Surrogate-model predictions

monoclinic HfO₂ (space group No. 14), complex of a silicon substitutional on hafnium and an interstitial vanadium atom by ML-HSE06 hybrid DFT => binding energy (positive if they attract) (Fermi level at the conduction band's bottom) 0.85 eV
4H-SiC (space group No. 186), complex of a magnesium substitutional on silicon and a rhenium substitutional on silicon by ML-HSE06 hybrid DFT => binding energy (positive if they attract) (Fermi level at the conduction band's bottom) -0.24 eV